Rough figures, taken from calculations and perturbed at random

crystal	symmetry	system	theory	remark	result
monoclinic HfO2	-	H_i interstitial beside substitutional yttrium on the hafnium sublattice	approximate HSE06	-	neutral-state association energy 5.43 eV
rutile SnO2	-	nearest-neighbor pair of a niobium atom occupying a tin site and an Al_Sn substitution	approximate HSE06	-	fixed-charge binding energy for Al_Sn(0) + Nb_Sn(+1) → Al_Sn–Nb_Sn(+1) 0.09 eV
zinc-blende GaAs	F-43m	Ga on the As site paired with a Zn atom occupying a Ga site	approximate HSE06	-	energy gain upon Ga_As(-1) + Zn_Ga(-1) → Ga_As–Zn_Ga(-2) -0.19 eV
HfZrO4	Pc	Mg on Hf's site next to Sr on Hf's site, an ordered alloy	approximate HSE06	the host may rearrange around Mg_Hf–Sr_Hf(+2); the host may rearrange around Mg_Hf(+1); a lower state of Mg_Hf(+1) may be missing; the host may rearrange around Sr_Hf(+1)	binding energy for Mg_Hf(+1) + Sr_Hf(+1) → Mg_Hf–Sr_Hf(+2) 1.46 eV
monoclinic ZrO2	-	complex of carbon in place of one oxygen atom and a carbon atom occupying an oxygen site	approximate HSE06	C_O–C_O(+8) has rearranged away from the named sites; C_O–C_O(+8) may not be converged; the host may rearrange around C_O(+4); a level of C_O–C_O may be missing	binding energy for C_O(+4) + C_O(+4) → C_O–C_O(+8) -0.78 eV
β-Ga2O3	C2/m	In substituting for Ga and the Ga interstitial on neighbouring sites	approximate HSE06	-	binding energy of the pair in charge state +1 0.4 eV
tetragonal SrTiO3	-	Mg_Ti-Na_Sr pair	approximate HSE06	sensitive to the host's soft mode; the perfect host can distort, which the reference lacks; the host may rearrange around Mg_Ti–Na_Sr(0); the host may rearrange around Mg_Ti(0)	neutral complex dissociation energy 0.26 eV
cubic AlAs	-	Be_Al-C_As complex	approximate HSE06	-	binding energy (Fermi level at mid-gap) -0.81 eV
ZrSiO4	I41/amd	F_O substitutional defect adjacent to one Y atom in place of a host Zr atom	approximate HSE06	-	E_B (neutral) 6.06 eV
hafnon, HfSiO4	-	F on O's site next to N on O's site	approximate HSE06	the host may rearrange around F_O–N_O(-2); the host may rearrange around F_O(-1)	reaction energy gain for F_O(-1) + N_O(-1) → F_O–N_O(-2) -0.43 eV
SiGe, ordered as zinc blende (the real alloy is random)	-	B substituting for Si paired with the Ge vacancy	approximate HSE06	B_Si–v_Ge(-1) can rearrange into a lower defect; B_Si(-1) can rearrange into a lower defect; v_Ge(0) can rearrange into a lower defect	reaction energy gain for B_Si(-1) + v_Ge(0) → B_Si–v_Ge(-1) -0.01 eV
wurtzite AlN	-	Li-on-Al substitution with Zn on the Al sublattice as its nearest neighbour	approximate HSE06	-	complex binding energy for total charge +1 -0.19 eV